Surrogate-model predictions

Crystal	Method	Remark	Work per unit area to separate the interface into two free surfaces [J m⁻²]
P42/mmc PtS(110) on Pm-3m Ca3PN(100)	ML-r2SCAN+rVV10	-	1.83
tetragonal YSi2(001)/cubic LaS(100) interface	ML-r2SCAN+rVV10	-	1.7
rhombohedral Y2C(10-14)/cubic InAs(110) interface	ML-r2SCAN+rVV10	this method failed a lab check: work of separation	1.57
TiSi2(001) (Fddd)/hexagonal Co(0001) interface	ML-r2SCAN+rVV10	-	4.32